Estimated by a model fitted to DFT

Calculations on P4/mcc NbTe4(110) on I4/mmm Gd2BiO2(101) with ML-predicted r2SCAN+rVV10 yield an interfacial work of separation of 0.72 J/m^2.
With ML-predicted r2SCAN+rVV10, we obtain for Fm-3m Ca(110) on P-3m1 Pr2O3(0001) (remark: this method failed a lab check: work of separation) an interfacial work of separation of 0.98 J/m^2.
Calculations on Fmmm Rb2P3(111) on Fm-3m MgO(100) with ML-predicted r2SCAN+rVV10 yield an interfacial work of separation of 0.38 J/m^2.
Calculations on Fm-3m Ac(111) on Fm-3m NiSi2(111) with ML-predicted r2SCAN+rVV10 yield an interfacial work of separation of 3.06 J/m^2.